Read every value below as a machine-learned estimate of what the stated method would give, not as a calculation or measurement. Some random noise has been added.

Here the work of separation (relaxed separated slabs minus the joined interface, per unit area, with the impurity on its preferred side) for La(111) on HfC(001) with hydrogen impurities at 9.3e14 cm⁻² where the two meet (remark: not checked against measurements) is given by estimated DFT-r2SCAN as 1.8 J/m².
Checked the estimated DFT-r2SCAN best-site segregation energy (interface minus semiconductor interior) for the C_Si substitutional defect at the boundary between Si(110) and a film of V3Ge (relaxed from COD 1538974) (remark: an idealized interface) and got -1.2 eV.
Going by estimated DFT-r2SCAN, the interfacial segregation energy for molybdenum at an interstitial site at the plane of contact between V3Rh and Ge(111) (remark: an idealized interface) should be -3.6 eV.
Using estimated DFT-r2SCAN, we find that the bulk-to-interface segregation energy for a single nickel interstitial placed at the NiSi-on-Ge(111) interface (remark: an idealized interface) is -1.59 eV.
At the estimated DFT-r2SCAN level, the interfacial segregation energy for substitutional aluminum at the boundary between Si(110) and a film of Be5Au (remark: an idealized interface) is -1.23 eV.
In the case of interstitial sodium at the interface of Ge(111) with an overlayer of TiSi2 (C54) (remark: an idealized interface), the segregation energy (minimum dopant energy over interface sites minus its energy within the semiconductor) from estimated DFT-r2SCAN is -1.3 eV.
The estimated DFT-HSE06 complex binding energy (neutral defects, isolated defects minus complex) for a Ca dopant on a Cu site adjacent to a Ni dopant on a Cu site (CaCu–NiCu) in Cu₂O (Pn-3m) is about 1.0 eV.
For a system consisting of the Nb-W pair (Nb_Ge–W_Ge) in zinc-blende SiGe (F-43m, ordered alloy structure), the estimated DFT-HSE06 E_bind (neutral defects, positive = bound) is 1.5 eV.
Entry for As on C's site next to interstitial Mo in C (Fd-3m): estimated DFT-HSE06 pair binding energy (neutral defects, energy released on pairing) = about 1.3 eV.
For an interface holding oxygen at a coverage of 0.56 ML between Al(111) and Ti-terminated TiB2(0001) (remark: not checked against measurements), the relaxed work of adhesion expected from estimated DFT-r2SCAN is 1.88 J/m².
When the V(110)/K-terminated KMgF3(001) stack with fluorine at 0.31 monolayer coverage between the layers (remark: this method failed a lab check: a work of adhesion's change between two substrates) is treated with estimated r2SCAN+rVV10, the relaxed work of adhesion is about 0.3 J/m².
Based on estimated DFT-HSE06, the attachment energy (one extra neutral interstitial joining a neutral cluster, positive if bound) for one silver atom in an interstitial position attached to the vacancy-dopant cluster C2V in diamond cubic Si is estimated at 4.8 eV.
For Au(001) deposited over 0.40 ML of titanium on IrO2(100) (remark: this method has passed no lab check, and failed one on pairs that react), we find the estimated r2SCAN+rVV10 work of separation (relaxed separated slabs minus the joined interface, per unit area, with the impurity on its preferred side) to be about 1.8 J/m².
